Neural-network predictions for possibly hypothetical materials (not simulated directly).

## CaCr<sub>2</sub>V<sub>2</sub>Ni<sub>8</sub> (Imm2, #44)
ML-r²SCAN results
Θ<sub>D</sub>: 442 K

## KAlSb<sub>4</sub> (Pnma, #62)
ML-r2SCAN+rVV10 results
E<sub>CB2</sub> − E<sub>CB1</sub>: 0.02 eV